Surrogate-model predictions

wurtzite gallium nitride, selenium substituting for nitrogen complexed with a fluorine interstitial defect
functional: ML-predicted DFT-HSE06
binding energy (positive if they attract) (Se_N(+1) + F_i(+1) → Se_N–F_i(+2)): -0.33 eV

beta-Si3N4 (P63/m), Hf on Si's site next to P on N's site
functional: surrogate DFT-HSE06
binding energy (positive if they attract) (Hf_Si(0) + P_N(+2) + h⁺ → Hf_Si–P_N(+3)): 1.3 eV

zincblende gallium phosphide (No. 216), magnesium substituting for gallium complexed with oxygen substituting for phosphorus
functional: ML-predicted DFT-HSE06
binding energy (positive if they attract) (between neutral defects): 2.76 eV

CuAu-I ordered InGaAs2 (P-4m2), W on In's site next to interstitial Ni, an ordered alloy
functional: surrogate DFT-HSE06
binding energy (positive if they attract) (W_In(+1) + Ni_i(0) → W_In–Ni_i(+1)): 0.24 eV

zincblende gallium arsenide (No. 216), interstitial nickel (Ni$_{\mathrm{i}}$) diffusion, 2+ charge state
functional: ML-estimated DFT-HSE06
migration barrier: 0.64 eV

2H-tungsten diselenide (No. 194), calcium substituting for tungsten complexed with phosphorus substituting for tungsten
functional: surrogate DFT-HSE06
remark: shallow levels aren't counted
transition level above valence band (-2/-3): 1.35 eV

rutile tin dioxide (No. 136), sulfur substituting for oxygen complexed with sulfur substituting for oxygen
functional: ML-predicted DFT-HSE06
binding energy (positive if they attract) (S_O(+2) + S_O(+2) → S_O–S_O(+4)): 0.54 eV

monoclinic zirconia (No. 14), calcium substituting for zirconium complexed with rhenium substituting for zirconium
functional: ML-predicted DFT-HSE06
remark: shallow levels aren't counted
transition level above valence band (+1/0): 2.58 eV

tetragonal strontium titanate (No. 140), aluminum substituting for titanium complexed with iron substituting for titanium
functional: estimated DFT-HSE06
binding energy (positive if they attract) (Fermi level at the host's own trapped hole's level): 0.28 eV

diamond cubic Si (Fd-3m), interstitial Fe next to interstitial Ni
functional: ML-DFT-HSE06
remark: shallow levels aren't counted
transition level below conduction band (+1/0): 0.4 eV

cubic ZnTe (zinc telluride) (No. 216), phosphorus substituting for tellurium complexed with an iron interstitial defect
functional: ML-estimated DFT-HSE06
remark: shallow levels aren't counted
transition level below conduction band (+1/0): 1.57 eV

monoclinic InGaZnO$_4$ (IGZO) (No. 10), beryllium substituting for indium complexed with the indium vacancy, ordered alloy
functional: ML-DFT-HSE06
remark: shallow levels aren't counted
transition level above valence band (-3/-4): 2.25 eV

α-quartz germanium dioxide, magnesium substituting for germanium complexed with a lithium interstitial defect
functional: surrogate DFT-HSE06
binding energy (positive if they attract) (Mg_Ge(-2) + Li_i(+1) → Mg_Ge–Li_i(-1)): 2.18 eV

orthorhombic yttrium fluoride (No. 62), vacancy-mediated gallium diffusion on the fluorine sublattice, 5+ charge state
functional: ML-estimated DFT-r2SCAN
migration barrier: 1.69 eV

Si2N2O (Cmc21), Mn on Si's site next to interstitial F
functional: surrogate DFT-HSE06
remark: shallow levels aren't counted
transition level above valence band (-3/-5): 6.59 eV

wurtzite AlN (P63mc), C on N's site next to Mn on Al's site
functional: estimated DFT-HSE06
binding energy (positive if they attract) (C_N(-1) + Mn_Al(0) → C_N–Mn_Al(-1)): 0.71 eV

4H-silicon carbide (No. 186), interstitial ruthenium (Ru$_{\mathrm{i}}$) diffusion, 4+ charge state
functional: surrogate DFT-r2SCAN
migration barrier: 2.87 eV

zincblende cadmium telluride (No. 216), titanium substituting for cadmium complexed with the tellurium vacancy
functional: ML-DFT-HSE06
binding energy (positive if they attract) (Ti_Cd(0) + v_Te(+2) → Ti_Cd–v_Te(+2)): 0.34 eV

alpha-alumina (No. 167), lithium interstitial defect complexed with a nickel interstitial defect
functional: ML-predicted DFT-HSE06
binding energy (positive if they attract) (between neutral defects): 1.29 eV

β-gallium oxide (No. 12), carbon substituting for gallium complexed with germanium substituting for gallium
functional: ML-estimated DFT-HSE06
remark: shallow levels aren't counted
transition level above valence band (+2/0): 3.93 eV

cubic BN (boron nitride) (No. 216), arsenic substituting for boron complexed with calcium substituting for boron
functional: estimated DFT-HSE06
binding energy (positive if they attract) (As_B(+2) + Ca_B(-1) → As_B–Ca_B(+1)): 1.55 eV

zincblende SiGe, germanium vacancy complexed with an iron interstitial defect, ordered alloy
functional: ML-estimated DFT-HSE06
binding energy (positive if they attract) (Fermi level at the valence band's top): 1.41 eV

bixbyite indium oxide, lutetium substituting for indium complexed with niobium substituting for indium
functional: estimated DFT-HSE06
binding energy (positive if they attract) (Fermi level at mid-gap): 0.11 eV

wurtzite zinc oxide (No. 186), interstitial titanium (Ti$_{\mathrm{i}}$) diffusion, 1+ charge state
functional: surrogate DFT-HSE06
migration barrier: 0.96 eV

Au (Fm-3m), Zr migration by the vacancy mechanism, fcc, on Au's site, paired with a vacancy of Au
functional: surrogate DFT-r2SCAN
migration barrier: 1.11 eV

o-hafnium oxide (No. 29), aluminum substituting for hafnium complexed with sodium substituting for hafnium
functional: ML-predicted DFT-HSE06
remark: shallow levels aren't counted
transition level above valence band (-1/-2): 1.34 eV

anatase (titanium dioxide), bromine substituting for oxygen complexed with the oxygen vacancy
functional: estimated DFT-HSE06
binding energy (positive if they attract) (Br_O(+1) + v_O(+2) → Br_O–v_O(+3)): 0.1 eV

zinc-blende InP (F-43m), As on In's site next to Mg on In's site
functional: surrogate DFT-HSE06
binding energy (positive if they attract) (As_In(+2) + Mg_In(-1) → As_In–Mg_In(+1)): 0.6 eV

alpha-quartz SiO2 (P3221), Ca on Si's site next to F on O's site
functional: ML-estimated DFT-HSE06
binding energy (positive if they attract) (Ca_Si(-2) + F_O(-1) → Ca_Si–F_O(-3)): -0.41 eV

rocksalt magnesium oxide, arsenic substituting for oxygen complexed with nitrogen substituting for oxygen
functional: ML-DFT-HSE06
binding energy (positive if they attract) (As_O(0) + N_O(0) → As_O–N_O(0)): 1.29 eV

monoclinic HfZrO$_4$ (HZO) (No. 7), gallium substituting for hafnium complexed with an iron interstitial defect, ordered alloy
functional: surrogate DFT-HSE06
binding energy (positive if they attract) (Fermi level at the host's own trapped hole's level): 0.99 eV

zincblende zinc sulfide (No. 216), hafnium substituting for zinc complexed with indium substituting for zinc
functional: surrogate DFT-HSE06
remark: shallow levels aren't counted
transition level above valence band (+3/+2): 2.04 eV